{"formula": "Ga2CrO6", "sg": "Pbcn", "xc": "ML-r²SCAN", "maximum on-site magnetic moment [μB]": 1.54}
{"formula": "CsAuF4", "sg": "C2/c", "xc": "ML-r2SCAN+rVV10 and r2SCAN", "largest ω_LO among the polar modes [cm^-1]": 624}
{"formula": "CaCd2F6", "sg": "C2/m", "xc": "ML-r2SCAN + SOC", "r2SCAN+SOC band gap [eV]": 4.63}
{"formula": "GeS2", "sg": "I41/acd", "case": "point defect Sb(Ge)", "xc": "ML-r2SCAN+rVV10 with HSE06 band edges", "remark": "further charges may be stable", "charge-state transition level (0/−) under the CBM [eV]": 1.31}
{"formula": "Y4Cu2SiRh", "sg": "Fm-3m", "xc": "ML-r²SCAN", "B/G ratio": 2.37}
{"formula": "Cs2SrO2", "sg": "Ibam", "xc": "ML-r2SCAN shifted to the HSE06 gap", "η_max of an ideal 0.5 μm thick solar cell (direct transitions only) [%]": 0.4}
{"formula": "PH4VO3", "sg": "Pbcm", "xc": "ML-r2SCAN+rVV10", "density ρ [g cm⁻³]": 2.21}
{"formula": "LiNdTa4O12", "sg": "C2/c", "xc": "ML-r²SCAN", "vibrational Helmholtz free energy at 200 K [meV atom⁻¹]": 58.0}